Approximate values from a learned model for materials that may not exist (not simulated directly)

We ran ML-DFT-r2SCAN on triclinic ordered CdZr0.75Ti0.25O3 (P1, No. 1) and found that its compression modulus is 171 GPa. We ran ML-DFT-r2SCAN on hexagonal Ag2FeZn6Zr6Ba9 (P-62m, No. 189) and found that its compression modulus is 28 GPa. We ran ML-r²SCAN+rVV10 on orthorhombic MgRb2Te2 (Fmmm, No. 69) and found that its compression modulus is 16 GPa. When Pd3Au3Hg2Ga5 (C2/m) is calculated with ML-DFT-r2SCAN, the compression modulus is 100 GPa. When orthorhombic YTlF6 (Cmce, No. 64) is calculated with ML-DFT-r2SCAN, the compression modulus is 93 GPa. We ran ML-r²SCAN+U on orthorhombic Ga4NiBeO8 (Cmc2_1, No. 36) and found that its compression modulus is 200 GPa. When tetragonal MgPdMnIn (P4mm, No. 99) is calculated with ML-DFT-r2SCAN, the compression modulus is 85 GPa. We ran ML-DFT-r2SCAN on tetragonal Sc4BBi2 (I4/mmm, No. 139) and found that its compression modulus is 68 GPa. When Zr5Nb7Mo2Pd3Au3 (Fmmm) is calculated with ML-DFT-r2SCAN, the compression modulus is 168 GPa. When triclinic C20H28Ag2N4O10Se2 (P-1, No. 2) is calculated with ML-r²SCAN+rVV10, the compression modulus is 19 GPa. When tetragonal Al8Co4Mg (I4/mmm, No. 139) is calculated with ML-DFT-r2SCAN, the compression modulus is 130 GPa. When rhombohedral Tl2TiI6O18 (R-3, No. 148) is calculated with ML-r²SCAN+U, the compression modulus is 29 GPa. When monoclinic CuScGe (Cc, No. 9) is calculated with ML-DFT-r2SCAN, the compression modulus is 110 GPa. We ran ML-DFT-r2SCAN on Y2Pt3ScGe4 (P-4m2) and found that its compression modulus is 127 GPa. We ran ML-DFT-r2SCAN on Ta3Ag4 (I4/mmm) and found that its compression modulus is 146 GPa. We ran ML-DFT-r2SCAN on monoclinic MoDy2O5 (Pm, No. 6) and found that its compression modulus is 170 GPa. We ran ML-DFT-r2SCAN on orthorhombic InSc3Te2 (Immm, No. 71) and found that its compression modulus is 64 GPa. When monoclinic Au2Ir2Co3La2Ca2 (C2/m, No. 12) is calculated with ML-DFT-r2SCAN, the compression modulus is 87 GPa. We ran ML-DFT-r2SCAN on tetragonal Cu2Sr2TeSeF2 (P4mm, No. 99) and found that its compression modulus is 60 GPa. When trigonal NiCaK2P4O13 (P-3m1, No. 164) is calculated with ML-r²SCAN+U, the compression modulus is 59 GPa. We ran ML-DFT-r2SCAN on monoclinic Sn5S6 (C2/m, No. 12) and found that its compression modulus is 43 GPa. When orthorhombic Sc6Ta6Sb2Au2C5 (Pmm2, No. 25) is calculated with ML-DFT-r2SCAN, the compression modulus is 152 GPa. When hexagonal TiSbO5C (P6_3mc, No. 186) is calculated with ML-r²SCAN+U, the compression modulus is 57 GPa. We ran ML-DFT-r2SCAN on triclinic ordered Sc2Al1.2Ga0.8As0.4P0.6 (P1, No. 1) and found that its compression modulus is 90 GPa.